These calculated values have been blurred a little, so none is exact.

Applied to the Al_B-C_B associate in h-boron nitride, approximate HSE gives the transition level above valence band (0/-1) as about 5.0 eV.
The approximate HSE functional places the segregation energy (from the interior of In0.5Ga0.5P) for As- or P-site Sb at the In0.5Ga0.5P-on-GaAs(001) interface (incorporated dose: 1.56x10^14 at/cm2) at about -0.11 eV.
For the junction between InxAl1−xAs (x = 0.5625) and InxGa1−xP (x = 0.8125) on InP(001), we find the approximate HSE06+SOC electron barrier from the first layer into the second to be about -0.03 eV.
For RbF(100) grown on Bi2Te3(0001), the conduction offset (film less substrate) at the approximate r2SCAN+rVV10 with HSE06 band edges level of theory is about 5.60 eV.
For Ge solute in Au at 650 K, we find the approximate r²SCAN free energy of segregation to grain boundaries to be -0.39 eV.
If you need the electron barrier from the first layer into the second for the junction between LaAlxSc1−xO3 (x = 0.25) and BaHfxTi1−xO3 (x = 0.25) on LaAl0.25Sc0.75O3(001) (remark: this method failed a lab check: barrier for electrons), approximate dielectric-dependent hybrid+SOC gives -2.89 eV.
The value we adopt for the approximate HSE06+SOC electron barrier from the first layer into the second of the junction between InAs1−xPx (x = 0.6875) and InxGa1−xAs (x = 0.375) on InP(110) is -0.54 eV.
Within the approximate HSE approximation, the metastable transition level above valence band (+2/+1) for the B_Si-C_O associate in alpha-quartz silica (No. 154) takes the value 0.02 eV.
Within approximate r2SCAN+rVV10 with HSE06 band edges, the conduction offset (film less substrate) for SrMg2N2(0001) grown on tetragonal ZrO2(101) comes to about -1.02 eV.
As for the junction between In0.875Ga0.125As0.5Sb0.5 and In0.25Al0.5Ga0.25Sb on In0.1875Al0.8125Sb(001), the electron barrier from the first layer into the second with approximate HSE06+SOC comes out at 1.0 eV.
The short answer is that the approximate r²SCAN vacancy formation energy for diffusion of the Sn_W-V_W complex in tungsten is 3.87 eV.
Using approximate r²SCAN, we find that the free energy of segregation to grain boundaries for Sr solute in Mo at 800 K is about -2.0 eV.
